Estimates for ideal, clean interfaces

We ran ML-predicted r2SCAN+rVV10 on P4/mcc NbTe4(100) on F-43m YPtSb(110) (remark: this method failed a lab check: work of separation) and found that its interface separation energy is 1.04 J/m².

We ran ML-predicted r2SCAN+rVV10 on Y3Ge5(010) [Fdd2] with a gold(111) [Fm-3m] overlayer and found that its interface separation energy is 2.08 J/m².

We ran ML-predicted r2SCAN+rVV10 on AlGaAs2(001) [P-4m2] [zincblende (100)] with a HfIr3(110) [Pm-3m] overlayer (remark: this method failed a lab check: work of separation) and found that its interface separation energy is 2.96 J/m².

When Rb2CaH4(001) [I4/mmm] with a platinum dioxide (100) [Pnnm] overlayer is calculated with ML-predicted r2SCAN+rVV10, the interface separation energy is 0.52 J/m².